At the ML-DFT (r2SCAN) level, the (100) surface of LaPd2Al8 (C2/m) shows a surface energy of 1.21 J/m².

At the ML-r²SCAN+rVV10 level, the (101) surface of AuAlTe2 (P1) shows a surface energy of 0.38 J/m².

According to ML-DFT (PBEsol), a (102)-oriented surface of tetragonal Ca₂V₂Ag₅In (P4mm) has a surface energy of 1.06 J/m².

At the ML-r²SCAN+rVV10 level, a (100)-oriented surface of monoclinic Be₃Sc₄Te₉ (C2) shows a surface energy of 0.50 J/m².

According to ML-DFT (r2SCAN), a (010)-oriented surface of triclinic K₂Cd(RuN₄)₂·2H₂O (P1̄) has a surface energy of 0.20 J/m².

At the ML-DFT (r2SCAN) level, a (101̄7)-oriented surface of rhombohedral CuMnO₃ (R3̄) shows a surface energy of 1.06 J/m².

According to ML-DFT (r2SCAN), the (111) surface of Sc3PtB4 (C2/m) has a surface energy of 1.91 J/m².

According to ML-r²SCAN+rVV10, the (112) surface of NaPtF2 (I-42d) has a surface energy of 0.38 J/m².

According to ML-DFT (r2SCAN), the (201) surface of LaV3O4 (Pm-3m) has a surface energy of 1.19 J/m².

At the ML-DFT (r2SCAN) level, the (100) surface of CoPdPt3 (I4/mcm) shows a surface energy of 1.95 J/m².

At the ML-DFT (r2SCAN) level, a (110)-oriented surface of praseodymium stannate pyrochlore shows a surface energy of 1.70 J/m².

At the ML-DFT (PBEsol) level, a (111̄)-oriented surface of monoclinic Sc₄GeSe₂S (P2/m) shows a surface energy of 0.72 J/m².